Machine-learning estimates, not calculations

estimated r2SCAN+rVV10 run on CoAl(110) on RuO2(100) (rutile structure) (remark: this method has passed no lab check, and failed one on pairs that react) finished: work of separation = 3.2 J m-2
estimated r2SCAN+rVV10 run on P42/nmc HfO2(100) on F-43m ZnTe(110) finished: work of separation = 0.7 J m-2
estimated r2SCAN+rVV10 run on Hf5Te4(100) (I4/m) covered by Ti(10-11) (P63/mmc) finished: work of separation = 1.9 J m-2
estimated r2SCAN+rVV10 run on VH2(110) (Fm-3m) covered by Nb3Si2(110) (P4/mbm) finished: work of separation = 3.3 J m-2
estimated r2SCAN+rVV10 run on Li2O(111) (Fm-3m) covered by HfB2(0001) (P6/mmm) (remark: this method failed a lab check: work of separation) finished: work of separation = 1.8 J m-2
estimated r2SCAN+rVV10 run on LaSb(100) (Fm-3m) covered by V3B4(001) (Immm) finished: work of separation = 2.3 J m-2
estimated r2SCAN+rVV10 run on Hf(0001) (P63/mmc) covered by Ta2B(101) (I4/mcm) finished: work of separation = 4.6 J m-2